A fitted model's guesses for possibly hypothetical materials (not simulated directly)

[ML-r²SCAN] KAuF6 in Pmn21: εs = 4.66
[ML-HSE] Li3Sc5O8 in R-3m: estimated bandgap energy = 0.00 eV
[ML-r²SCAN] (10-12)-oriented Sr4Cd3Si5 surface in P6_3/mmc: E_surf = 0.80 J/m²
[ML-HSE] Sr2ZnPdO5 in Cmc2_1, point defect H_i (remark: further charges may be stable): trap level Et − Ev (0/-1) = 1.82 eV
[ML-r²SCAN] (11-26)-oriented LiNb6C5O2 surface in R-3m: work function Φ = 3.79 eV
[ML-r²SCAN+rVV10] Ru(0001)/Co2AlSi2(0001) interface (remark: this method failed a lab check): work of interfacial separation = 4.26 J/m²
[ML-r²SCAN+rVV10] indium in R-3m, dilute-limit W incorporation: solution energy relative to the elemental solute = 3.28 eV
[ML-r²SCAN] YAu5Al2 in Immm: E_form = -0.52 eV per atom
[ML-r²SCAN] Fe4Co3 in Cm: electrical resistivity at 300 K = 3.56 micro-ohm cm
[ML-r²SCAN] CdGeN2 in Pna21, (100) surface: ionization potential = 5.34 eV
[ML-r²SCAN+rVV10] Au(001) on a TiSi-terminated Ti5Si3(0001) substrate (remark: this method failed a lab check): work of separation (WoS) = 3.09 J/m²
[ML-r²SCAN+rVV10] C16H12Ta2O5 in P-1: electron effective mass m* = 7.1 m0
[ML-r²SCAN] YIn7Cu4S2O14 in Pmc2_1: E_form = -1.59 eV per atom
[ML-HSE] HfZr2O6 in C2/m: optical dielectric constant = 4.00
[ML-r²SCAN+rVV10] Sr3Te2S in P-1: estimated bandgap energy = 2.22 eV
[ML-HSE] K4U3NpO12 in Cc: estimated bandgap energy = 2.89 eV